Machine-learning estimates, not calculations

ML-r2SCAN gives N-site Na with an adjacent N vacancy in rock-salt ZrN a long-range migration barrier of 3.5 eV.